compound & space group & case & theory & remark & result \\
\hline
Au$_2$Al$_3$ScCa$_2$(0001) slab & R$\bar{3}$m, #166 & - & ML-r²SCAN+rVV10 & - & work function 2.64 eV \\
GaNbO2 & P-1 & (13-3) surface & ML-r2SCAN & - & γ$_{surf}$ 0.85 J/m2 \\
Ba$_2$LiNaO$_6$ & P$\bar{1}$, #2 & - & ML-HSE06 & - & predicted band gap 4.44 eV \\
TiHf$_2$ & I4/mmm, #139 & - & ML-r2SCAN & - & compression modulus 102 GPa \\
amorphous Si74Al19Ti7 oxide & - & - & ML-r²SCAN with HSE06's shift & a learned potential made the glass; this method failed a lab check & predicted Tauc gap 4.72 eV \\
TiCs$_2$O$_3$ & Cmcm, #63 & - & ML-r2SCAN & - & electron band mass 1.60 m_e \\
alpha-CoSO$_4$ & - & - & ML-r²SCAN+U and HSE06 & - & static k value 7.0 \\
amorphous Ge39As24Sb11Te26 & - & - & ML-r²SCAN+rVV10 & a learned potential made the glass & Young's modulus (Y) 35.7 GPa \\
In$_3$Ni$_3$Mg$_2$(11$\bar{2}$0) slab & P6$_3$/mcm, #193 & - & ML-r2SCAN & - & γ$_{surf}$ 1.04 J/m2 \\
W$_2$Ni$_3$Y$_4$Ba$_2$O$_{17}$ & I4/mmm, #139 & - & ML-r²SCAN+U & - & valence-band hole effective mass 1.84 m_e \\
Mg2SiS4 & I-42d & - & ML-r²SCANh & - & high-frequency dielectric constant 4.11 \\
MoNbB$_2$ & Amm2, #38 & - & ML-r2SCAN & - & predicted band gap 0.00 eV \\